Approximate values from a learned model (not calculations).

When Nb(SbO<sub>3</sub>)(O<sub>2</sub>) (space group Cc, #9) is calculated with ML-r2SCAN, the r2SCAN electronic dielectric constant is 4.6.
We ran ML-r2SCANh on Sm<sub>3</sub>N<sub>2</sub>O<sub>2</sub>F<sub>11</sub> (space group Pm, #6) (remark: 4f levels left out) and found that its estimated band gap E<sub>g</sub> is 4.3 eV.
We ran ML-r2SCAN on the (100) surface plane of Ta<sub>4</sub>CN<sub>3</sub> (space group C2, #5) and found that its workfunction is 4.1 eV.
We ran ML-r2SCAN+rVV10 on amorphous Si61Y39 oxynitride with 52% N (remark: a learned potential made the glass) and found that its energy of formation ΔE<sub>f</sub> is -2.3 eV per atom.
When the junction between ZnSe and AlAs, (001) orientation, at the in-plane lattice constant of AlAs<sub>0.5625</sub>P<sub>0.4375</sub> is calculated with ML-HSE06 with spin–orbit coupling (remark: this method failed a lab check), the valence band offset ΔE<sub>v</sub> (positive if lower in AlAs) is -0.5 eV.
We ran ML-r2SCAN on La<sub>6</sub>Pt<sub>2</sub>S (space group P2<sub>1</sub>/c, #14) and found that its ΔH<sub>f</sub> is -1.1 eV per atom.
We ran ML-r2SCAN with hybrid band edges on a 4H-SiC channel with a Si<sub>0.6</sub>Zr<sub>0.4</sub>S<sub>2</sub> dielectric (remark: a learned potential made the glass; this method failed a lab check) and found that its conduction band offset (Si<sub>0.6</sub>Zr<sub>0.4</sub>S<sub>2</sub> relative to 4H-SiC) is 0.8 eV.
We ran ML-r2SCAN+rVV10 on amorphous Si59Ca33Al8 oxide (remark: a learned potential made the glass) and found that its mass density is 2.7 g/cm^3.
We ran ML-r2SCAN+rVV10 on the Fe(110)/CeO<sub>2</sub>(111) interface (remark: this method failed a lab check) and found that its W<sub>sep</sub> is 2.2 J m⁻².
We ran ML-r2SCAN on paired Al-on-Rh and Rh-on-Al antisites in YRh<sub>11</sub>Al (space group C2/m, #12) (charge: 0) and found that its formation energy of a close antisite pair is 0.2 eV.
We ran ML-HSEsol on Mg<sub>6</sub>Al<sub>10</sub>Hg<sub>9</sub>Te<sub>30</sub> (space group P2<sub>1</sub>2<sub>1</sub>2<sub>1</sub>, #19) (remark: without LO-TO splitting) and found that its highest Γ-point phonon frequency is 381 cm-1.
We ran ML-HSE06 on Nb incorporated on the Ti sublattice (Nb<sub>Ti</sub>) in SrTi<sub>2</sub>O<sub>5</sub> (space group Pca2<sub>1</sub>, #29) (remark: further charges may be stable) and found that its (+/0) thermodynamic transition level above the valence band edge is 3.8 eV.
When Li on β-Ga<sub>2</sub>O<sub>3</sub>(001) is calculated with ML-r2SCAN, the interface energy E<sub>int</sub> is -5.7 J m⁻².
We ran ML-r2SCAN on TePdAl<sub>2</sub> (space group Cmcm, #63) and found that its B<sub>0</sub> is 52 GPa.
We ran ML-DD-RSH-CAM on the K self-interstitial (K<sub>i</sub>) in K<sub>4</sub>BaP<sub>2</sub> (space group R-3m, #166) (remark: further charges may be stable) and found that its (+/0) thermodynamic transition level above the valence band edge is 1.9 eV.
When interstitial H in ScGa3N4 (space group Cm) is calculated with an ML model of the study of a defect (r2SCAN, against HSE06's band edges) (remark: further charges may be stable), the defect formation enthalpy at mid-gap E<sub>F</sub> under the growth conditions most favourable to the defect is 0.9 eV.